At the ML-r2SCAN meta-GGA level, ScSi2Sn2 in I4/mmm, No. 139 shows a second-order elastic constant C33 of 111 GPa.